# A fitted model's guesses for possibly hypothetical materials (not simulated directly)

## Li6Co5(P2O7)4 [P-1], (021) surface, from the bulk band edges
ML-DFT-HSE06 results
ionisation energy: 7.5 eV